{"compound": "K2PuB2O7", "space_group": "C2/c", "method": "ML-r2SCAN meta-GGA", "conduction-band effective mass [m_e]": 14.0}
{"compound": "InAs/In0.5Ga0.5As heterojunction, (001) orientation, at the in-plane lattice constant of GaAs0.1875Sb0.8125", "method": "ML-HSE06 with spin–orbit coupling", "remark": "this method failed a lab check", "CBO (In0.5Ga0.5As − InAs) [eV]": 0.12}